Hf9Sn3GeMo3N4 (space group R3m) by ML-r2SCAN → Debye sound velocity vD 3.0 km/s
Ca8Zn12O25F15 (space group I4/mcm) by ML-r2SCAN+U → estimated minimum direct energy gap 0.6 eV
Sc4InSiN2 (space group P-6m2) by ML-r2SCAN → average interband ε₂ between 800 and 2500 nm 25
Ba2MnO4 (space group I4/mmm) by ML-r2SCAN+U → phonon free energy at 200 K 37 meV per atom